amorphous Ge89Si11 oxide | ML-r2SCAN+rVV10 (remark: a learned potential made the glass) | formation energy: -1.85 eV/atom
amorphous Nb75Al19H6 (at.%, density 2.265 g/cm³) | ML-r2SCAN+rVV10 (remark: a learned potential made the glass) | formation energy: 0.08 eV/atom
melt-quenched amorphous Ta0.71Al0.17Zn0.12O2.15 | ML-r2SCAN+rVV10 (remark: a learned potential made the glass) | formation energy: -2.95 eV/atom
amorphous B85Nb15 oxide | ML-r2SCAN+rVV10 (remark: a learned potential made the glass) | formation energy: -2.57 eV/atom
amorphous (Ga2O3)0.466(Bi2O3)0.229(TeO2)0.305 | ML-r2SCAN+rVV10 (remark: a learned potential made the glass) | formation energy: -1.66 eV/atom
amorphous Ta59Hf25Sr10Lu6 oxide | ML-r2SCAN+rVV10 (remark: a learned potential made the glass) | formation energy: -3.29 eV/atom
amorphous Co42Fe23Ti13B22 (at.%) | ML-r²SCAN (remark: a learned potential made the glass) | formation energy: -0.10 eV/atom
amorphous Zr0.61Al0.39O1.313N0.328 | ML-r2SCAN+rVV10 (remark: a learned potential made the glass) | formation energy: -3.06 eV/atom
amorphous (CaO)0.55(SiO2)0.45 | ML-r2SCAN+rVV10 (remark: a learned potential made the glass) | formation energy: -3.24 eV/atom
amorphous Ca60Ni29Ta11 (at.%) | ML-r²SCAN (remark: a learned potential made the glass) | formation energy: 0.08 eV/atom
amorphous W40Co11B49 (at.%) | ML-r²SCAN (remark: a learned potential made the glass) | formation energy: 0.00 eV/atom
amorphous (Ga2O3)0.266(SnO2)0.438(In2O3)0.203(B2O3)0.094 | ML-r2SCAN+rVV10 (remark: a learned potential made the glass) | formation energy: -1.92 eV/atom
amorphous Ge42As40Te18 | ML-r2SCAN+rVV10 (remark: a learned potential made the glass) | formation energy: 0.11 eV/atom
amorphous Ga74H26 (at.%, density 2.246 g/cm³) | ML-r2SCAN+rVV10 (remark: a learned potential made the glass) | formation energy: 0.14 eV/atom
amorphous La93Sr7 oxynitride with 40% N | ML-r2SCAN+rVV10 (remark: a learned potential made the glass) | formation energy: -2.60 eV/atom
amorphous Hf91Mg6Zr3 oxide | ML-r2SCAN+rVV10 (remark: a learned potential made the glass) | formation energy: -3.70 eV/atom